Rough figures, taken from calculations and perturbed at random

We ran approximate HSE06 on Al on Hf's site next to Al on Hf's site in polar orthorhombic HfO2 (remark: the host may rearrange around Al_Hf–Al_Hf(0)) and found that its binding energy for all-neutral constituents is 1.39 eV.